an ML model of a dielectric-dependent hybrid + SOC predicts that β-Al0.5In0.25Ga1.25O3/β-Al1.25In0.25Ga0.5O3 on β-Ga2O3(001) (remark: this method failed a lab check) has an electron barrier from the first layer into the second of 0.47 eV. an ML model of a dielectric-dependent hybrid + SOC gives β-Al1.25In0.25Ga0.5O3/β-Al1.5In0.25Ga0.25O3 on β-Al0.75In0.25GaO3(010) (remark: this method failed a lab check) an electron barrier from the first layer into the second of 0.23 eV.